Estimated by a model fitted to DFT

crystal; symmetry; system; method; remark; result
4H-SiC; P63mc; Ti on Si's site next to interstitial Cu; ML-estimated HSE06; -; association energy (positive if bound) for Ti(Si)^{0} + Cu(i)^{-} -> (Ti(Si)-Cu(i))^{-} 0.88 eV
zinc oxide (ZnO); -; gallium-fluorine pair (Ga(Zn)–F(i)); ML-HSE06; -; association energy (positive if bound) for EF at the CBM 0.64 eV
ordered Hf0.5Zr0.5O2; Pc; germanium-silicon pair (Ge(Zr)–Si(Hf)), ordered mixed crystal; ML-estimated HSE06; -; association energy (positive if bound) for Ge(Zr)^{0} + Si(Hf)^{0} -> (Ge(Zr)-Si(Hf))^{0} 0.55 eV
gallium arsenide (GaAs); -; lithium-oxygen pair (Li(Ga)–O(As)); estimated HSE06; -; association energy (positive if bound) for EF at the VBM 1.42 eV
ZnTe; F-43m; Be migration by the interstitial mechanism, zinc-blende, charge +2; ML-predicted r2SCAN; -; migration barrier 0.51 eV
aluminum nitride (AlN); -; boron-selenium pair (B(Al)–Se(N)); ML-estimated HSE06; -; association energy (positive if bound) for B(Al)^{+} + Se(N)^{3+} -> (B(Al)-Se(N))^{4+} 1.06 eV
hexagonal La2O3; -; nitrogen-tantalum pair (N(O)–Ta(La)); surrogate HSE06; -; association energy (positive if bound) for N(O)^{5+} + Ta(La)^{2+} -> (N(O)-Ta(La))^{7+} -0.17 eV
β-Si3N4; -; scandium-silicon pair (Sc(Si)–Si(N)); ML-predicted HSE06; shallow levels aren't counted; E(+/0) - E_VBM 2.13 eV
zincblende Si0.5Ge0.5; F-43m; carbon-sulfur pair (C(Si)–S(Si)), ordered mixed crystal; ML-predicted HSE06; -; association energy (positive if bound) for C(Si)^{0} + S(Si)^{+} -> (C(Si)-S(Si))^{+} 0.16 eV
cubic Y2O3; -; vacancy-nickel pair (V(Y)–Ni(i)); ML-predicted HSE06; -; association energy (positive if bound) for neutral pair from neutral constituents 5.06 eV
sapphire (Al2O3); -; arsenic-vacancy pair (As(O)–V(O)); ML-predicted HSE06; shallow levels aren't counted; E(2+/+) - E_VBM 2.64 eV
indium phosphide (InP); -; carbon-tantalum pair (C(In)–Ta(In)); surrogate HSE06; shallow levels aren't counted; E(3+/2+) - E_VBM 0.69 eV
rutile GeO2; P4_2/mnm; sulfur-oxygen pair (S(O)–O(i)); estimated HSE06; shallow levels aren't counted; E_CBM - E(0/2-) 0.67 eV
monoclinic HfO2; -; beryllium-vacancy pair (Be(Hf)–V(Hf)); ML-HSE06; -; association energy (positive if bound) for EF at midgap -0.92 eV
indium gallium zinc oxide (InGaZnO4); P2/m; manganese-yttrium pair (Mn(Zn)–Y(Ga)), ordered mixed crystal; estimated HSE06; -; association energy (positive if bound) for Mn(Zn)^{2+} + Y(Ga)^{0} -> (Mn(Zn)-Y(Ga))^{2+} 0.19 eV
2H-WSe2; -; vacancy-potassium pair (V(W)–K(i)); surrogate HSE06; -; association energy (positive if bound) for V(W)^{0} + K(i)^{+} -> (V(W)-K(i))^{+} 0.46 eV
h-BN; P6_3/mmc; barium-lithium pair (Ba(B)–Li(B)); ML-estimated HSE06; shallow levels aren't counted; E(2-/3-) - E_VBM 4.4 eV
zinc-blende ZnSe; F-43m; Ca on Zn's site next to Ti on Zn's site; ML-HSE06; -; association energy (positive if bound) for Ca(Zn)^{0} + Ti(Zn)^{2+} -> (Ca(Zn)-Ti(Zn))^{2+} 0.13 eV
cadmium telluride (CdTe); -; diffusion of interstitial phosphorus, 1- charge state; surrogate r2SCAN; -; migration barrier 0.77 eV
cuprite Cu2O; -; diffusion of interstitial ruthenium, 1+ charge state; ML-predicted r2SCAN; -; migration barrier 0.94 eV
α-quartz SiO2; -; silicon-yttrium pair (Si(O)–Y(Si)); ML-predicted HSE06; shallow levels aren't counted; E(0/-) - E_VBM 4.7 eV
CaF2; Fm-3m; Nb on Ca's site next to S on F's site; ML-estimated HSE06; -; association energy (positive if bound) for EF at the CBM 0.53 eV
β-Ga2O3; C2/m; silver-lithium pair (Ag(Ga)–Li(Ga)); ML-HSE06; -; association energy (positive if bound) for Ag(Ga)^{0} + Li(Ga)^{-} -> (Ag(Ga)-Li(Ga))^{-} 0.99 eV
ZrSiO4; I4_1/amd; potassium-zinc pair (K(Zr)–Zn(Si)); ML-predicted HSE06; shallow levels aren't counted; E(2+/+) - E_VBM 0.05 eV
bixbyite In2O3; Ia-3; fluorine-copper pair (F(O)–Cu(i)); ML-predicted HSE06; -; association energy (positive if bound) for F(O)^{+} + Cu(i)^{+} -> (F(O)-Cu(i))^{2+} -0.25 eV
ceria (CeO2); Fm-3m; Si on Ce's site next to a vacancy of Ce; ML-estimated HSE06; shallow levels aren't counted; E(0/-) - E_VBM 1.3 eV
magnesium oxide (MgO); -; diffusion of interstitial arsenic, 1+ charge state; ML-estimated HSE06; -; migration barrier 0.97 eV
2H-WS2; P63/mmc; Na on W's site next to a vacancy of S; estimated HSE06; -; association energy (positive if bound) for Na(W)^{-} + V(S)^{0} + h⁺ -> (Na(W)-V(S))^{0} 1.5 eV
sinoite (Si2N2O); -; aluminum-fluorine pair (Al(Si)–F(i)); ML-HSE06; -; association energy (positive if bound) for Al(Si)^{-} + F(i)^{3-} -> (Al(Si)-F(i))^{4-} -1.2 eV
antiferrodistortive SrTiO3; -; carbon-lithium pair (C(Sr)–Li(i)); ML-HSE06; -; association energy (positive if bound) for EF at the CBM 0.87 eV
Si; -; boron-fluorine pair (B(Si)–F(Si)); ML-predicted HSE06; -; association energy (positive if bound) for B(Si)^{-} + F(Si)^{+} -> (B(Si)-F(Si))^{0} 0.91 eV
monoclinic ZrO2; -; diffusion of interstitial lutetium, 3+ charge state; ML-predicted r2SCAN; -; migration barrier 2.11 eV